Estimates, from a fitted model

# ML-estimated polycrystalline bulk modulus [GPa]; ML-estimated formation enthalpy [eV/atom]; ML-estimated linear thermal expansion coefficient [10⁻⁶/K]; ML-estimated Debye temperature Θ_D [K]
TaTiAlC, 190 -0.68 7.6 530
NaRe1.8Hf0.2, 130 0.13 12 250
Ti0.854Zr0.202Al0.8968Ge0.0472, 110 -0.46 11 490
KYS2O6, 35 -2.3 21 320
Dy2Zr2O7, 170 -3.8 9 520
GeI, 18 -0.20 30 150
Ca2Zr2O7, 150 -3.6 10 610
GdIn2O4, 150 -2.6 9 380
TbHf2Sb, 90 -0.69 10 220
InRu, 170 -0.06 11 320
GeO, 40 -1.4 16 380
IBr3, 9 -0.16 43 110
Ni2GaPd3, 180 -0.31 14 320
SiMo3Se5S3, 49 -0.76 10 260
TbMg9As7, 55 -0.9 14 350
GdBiO3, 90 -2.5 11 280